Estimated by a model fitted to DFT

With ML-predicted DFT-HSE06, we obtain for a complex of Fe in an interstitial position and Al on the N site (Fe_i–Al_N) in aluminum nitride (remark: shallow levels aren't counted) a transition level above valence band (+5/+4) of 0.78 eV.